Machine-learning estimates for real and hypothetical materials.

compound  symmetry  system  method  remark  result
Ba3B2Bi4  C2/c  -  ML-r2SCAN+rVV10  -  hole mass 0.37 m_e
ordered Ga0.75Sc0.25N  Pm, No. 6  point defect H_i, in the growth that favours it most  ML-r2SCAN with HSE06 band edges  further charges may be stable  formation energy with Fermi level in mid gap 1.00 eV